{"compound": "Mn3As2", "space_group": "C2/m", "method": "ML-r2SCAN", "remark": "without LO-TO splitting", "top zone-centre optical mode [cm^-1]": 251}
{"compound": "SnN2Se2", "space_group": "C2/m", "method": "ML-r2SCAN+rVV10", "remark": "without LO-TO splitting", "top zone-centre optical mode [cm^-1]": 2305}
{"compound": "GdMo16O44", "space_group": "P21/c", "method": "ML-r2SCAN", "remark": "without LO-TO splitting", "top zone-centre optical mode [cm^-1]": 985}
{"compound": "Ca3GaAs3", "space_group": "P-6", "method": "ML-r2SCAN", "remark": "without LO-TO splitting", "top zone-centre optical mode [cm^-1]": 264}
{"compound": "C15H15N5O4", "space_group": "P-1", "method": "ML-r2SCAN", "remark": "without LO-TO splitting", "top zone-centre optical mode [cm^-1]": 3277}
{"compound": "SrGa2Ge2O8", "space_group": "C2/c", "method": "ML-r2SCAN", "remark": "without LO-TO splitting", "top zone-centre optical mode [cm^-1]": 915}
{"compound": "LiCuSnO4", "space_group": "C2/m", "method": "ML-HSE06", "remark": "without LO-TO splitting", "top zone-centre optical mode [cm^-1]": 705}
{"compound": "LiH2PS3", "space_group": "Pna21", "method": "ML-r2SCAN", "remark": "without LO-TO splitting", "top zone-centre optical mode [cm^-1]": 2209}
{"compound": "CdZn7Se8", "space_group": "F-43m", "method": "ML-r2SCANh", "remark": "without LO-TO splitting", "top zone-centre optical mode [cm^-1]": 229}
{"compound": "Li3U2CuCSe2O5", "space_group": "C2", "method": "ML-r2SCANh", "remark": "without LO-TO splitting", "top zone-centre optical mode [cm^-1]": 1455}
{"compound": "Ra2ScAlS5", "space_group": "Cmc21", "method": "ML-r2SCAN+rVV10", "remark": "without LO-TO splitting", "top zone-centre optical mode [cm^-1]": 497}
{"compound": "ZrRuIrAs", "space_group": "F-43m", "method": "ML-r2SCAN", "remark": "without LO-TO splitting", "top zone-centre optical mode [cm^-1]": 215}
{"compound": "Ir8Ge", "space_group": "I4/mmm", "method": "ML-r2SCAN", "remark": "without LO-TO splitting", "top zone-centre optical mode [cm^-1]": 210}
{"compound": "Sc2FeGaO6", "space_group": "Pc", "method": "ML-r2SCAN+U", "remark": "without LO-TO splitting", "top zone-centre optical mode [cm^-1]": 679}
{"compound": "SrTl2Sn2Au2O6", "space_group": "P21/c", "method": "ML-r2SCAN", "remark": "without LO-TO splitting", "top zone-centre optical mode [cm^-1]": 671}
{"compound": "K3Tl(SeO3)2", "space_group": "C2", "method": "ML-r2SCAN", "remark": "without LO-TO splitting", "top zone-centre optical mode [cm^-1]": 794}